Sb4 Sr11 Te5 [Cc] by ML-HSE06 -> estimated band gap 1.86 eV
GeO2 [P41212], (110) surface by ML-r2SCAN -> surface energy γ 1.15 J m-2
Al3 B6 Co21 Mg2 Re6 [P-3m1] by ML-PBEsol -> ρ(300 K) 75 μΩ-cm
Cu5 Ga1 S8 [P32] by ML-r2SCAN+U (remark: without LO-TO splitting) -> ω_max(Γ) 422 cm⁻¹
NaSiB3O7 [P21] by ML-r2SCAN+rVV10 -> m_e* 0.62 m₀
Cu3 Li2 Ni3 Se10 Ta2 [P-6m2] by ML-r2SCAN+D4 -> shear modulus G 25.5 GPa
beta-NaFeO2-type MgSnN2, temperature: 300 by ML-r2SCAN -> lattice contribution to the thermal conductivity at room temperature (directional average, single isotope per element, r2SCAN + BTE) 52 W m⁻¹ K⁻¹
P in Co at 850 K by ML-r2SCAN -> free energy of grain boundary segregation -0.83 eV
Be2 Cd2 Hg1 Se5 [P-1], interstitial hydrogen (H_i) by an ML model of the study of a defect (r2SCAN+rVV10, against HSE06's band edges) (remark: further charges may be stable) -> formation energy of the defect with the Fermi level at mid-gap, under growth conditions that favour it 1.52 eV
F1 Ge1 Sr2(111) [P21/m] by ML-r2SCAN -> surface energy γ 0.49 J m-2
largely disordered LuPt–amorphous HfO2 interface by ML-r2SCAN (remark: a learned potential made the glass) -> unrelaxed W_sep 3.79 J m-2
In0.4375Ga0.5625As/GaAs0.5625Sb0.4375 on InP(001) by ML-HSE06 + SOC (remark: this method failed a lab check) -> valence band offset of In0.4375Ga0.5625As with respect to GaAs0.5625Sb0.4375 -0.33 eV
F5 Ho1 Na2 [C222] by ML-r2SCAN -> ion-clamped dielectric constant (r²SCAN) 2.00
non-crystalline Hf12.4Ge10.4Zr5.5Ta4.2O67.4 by ML-r2SCAN+rVV10 (remark: a learned potential made the glass) -> material density 6.82 g/cm³
amorphous SiO2/HfO2 with an oxide layer of 50% Mo and 50% Pm by ML-r2SCAN (remark: a learned potential made the glass; this method failed a lab check; the HfO2 is largely crystalline) -> gate threshold voltage shift -0.354 V
O6 Pu1 Zr2 [Fm-3m] by ML-r2SCAN -> compression modulus 225 GPa